Machine-learning estimates, not calculations

When P-6m2 MoP(0001) on P-62m Pd2Si(11-21) is calculated with ML-estimated r2SCAN+rVV10, the ideal work of separation (W_sep) is 4.02 J m⁻².

When P42/mnm RuO2(100) on Pm-3m NdZn(110) is calculated with ML-estimated r2SCAN+rVV10, the ideal work of separation (W_sep) is 3.95 J m⁻².

We ran ML-estimated r2SCAN+rVV10 on cubic Fe (110) grown on cubic TaN (100) and found that its ideal work of separation (W_sep) is 3.19 J m⁻².

We ran ML-estimated r2SCAN+rVV10 on tetragonal InGaAs2 (001) [zincblende (100)] grown on cubic CuI (100) and found that its ideal work of separation (W_sep) is 1.09 J m⁻².

We ran ML-estimated r2SCAN+rVV10 on cubic YSe (100) grown on W (100) [Pm-3n] and found that its ideal work of separation (W_sep) is 2.19 J m⁻².

We ran ML-estimated r2SCAN+rVV10 on hexagonal BaAg5 (11-21) grown on rhombohedral BaSnF6 (10-10) (remark: this method failed a lab check: work of separation) and found that its ideal work of separation (W_sep) is 0.57 J m⁻².

When Bi (0001) on C-terminated WC (0001) is calculated with ML-estimated r2SCAN+rVV10 (remark: this method has passed no lab check, and failed one on pairs that react), the separation work is 1.54 J m⁻².

When tetragonal Nb4O5 (100) grown on W (110) [Im-3m] is calculated with ML-estimated r2SCAN+rVV10, the ideal work of separation (W_sep) is 3.97 J m⁻².

When trigonal SiTe2 (10-10) grown on cubic Al (110) is calculated with ML-estimated r2SCAN+rVV10, the ideal work of separation (W_sep) is 0.89 J m⁻².

We ran ML-estimated r2SCAN+rVV10 on hexagonal Tc (10-10) grown on orthorhombic Pd7Se4 (010) and found that its ideal work of separation (W_sep) is 3.46 J m⁻².

When Mo (110) on YB2 (10−11) is calculated with ML-estimated r2SCAN+rVV10 (remark: this method has passed no lab check, and failed one on pairs that react), the separation work is 3.45 J m⁻².

We ran ML-estimated r2SCAN+rVV10 on I-4 Ti3Ge(101) on P-6m2 WC(11-20) and found that its ideal work of separation (W_sep) is 4.88 J m⁻².

We ran ML-estimated r2SCAN+rVV10 on tetragonal Ir3Si (101) grown on cubic HoMg (100) and found that its ideal work of separation (W_sep) is 4.27 J m⁻².

We ran ML-estimated r2SCAN+rVV10 on hexagonal Ti3Al (0001) grown on cubic Co2FeAl (111) and found that its ideal work of separation (W_sep) is 4.77 J m⁻².

We ran ML-estimated r2SCAN+rVV10 on cubic Cs (100) grown on cubic PdCu3 (111) and found that its ideal work of separation (W_sep) is 1.17 J m⁻².

When trigonal TiTe2 (0001) grown on cubic Na2O (111) is calculated with ML-estimated r2SCAN+rVV10 (remark: this method failed a lab check: work of separation), the ideal work of separation (W_sep) is 0.42 J m⁻².